InAs/Zn0.375Cd0.3125Mg0.3125Se on Al0.6875Ga0.3125Sb(001); ML-HSE06 + SOC (remark: this method failed a lab check); conduction band offset of Zn0.375Cd0.3125Mg0.3125Se with respect to InAs: 0.8 eV